# Predictions of a model fitted to DFT for known or invented materials (not calculations)

Task: estimate the ML-r2SCAN meta-GGA result for LaMnSe [F-43m].
Answer: electronic DOS at the Fermi energy 0.523 per eV per atom

Q: What does ML-r²SCAN+rVV10 give for La5Lu5Co4O4 [Ima2]?
A: The elastic tensor component C$_{13}$ is 55 GPa.

Task: estimate the ML-r2SCAN meta-GGA result for Y$_{3}$AgZn$_{2}$ [P$\bar{3}$m1].
Answer: ε$_{2}$ at 1.5 eV excluding the intraband (Drude) term 15.8

Q: What does ML-r²SCAN+U give for Fe(H$_{2}$AsO$_{4}$)$_{3}$ [R$\bar{3}$c]?
A: The shear sound velocity is 2.55 km/s.

Q: What does ML-r2SCAN meta-GGA give for Sr$_{3}$Ca$_{2}$Rh [P3$_{1}$21]?
A: The volume-specific absorption cross-section σ$_{abs}$/V of a small sphere in H₂O (700–1350 nm) is 8.53 μm²/μm³.

Q: What does ML-r2SCAN meta-GGA give for Zr$_{3}$CoPt$_{2}$Ni$_{2}$Al [Amm2]?
A: The elastic tensor component C$_{12}$ is 148 GPa.

Q: What does ML-r2SCAN meta-GGA give for Ga14AlIrO24 [P1]?
A: The energy by which FM order is favored over the best competing order is -1 meV per magnetic atom.

Q: What does ML-r²SCAN+rVV10 give for ordered Cd$_{1.5}$Hg$_{0.5}$BiSe$_{4}$ [P$\bar{3}$1m]?
A: The cell volume per atom is 26.8 A^3/atom.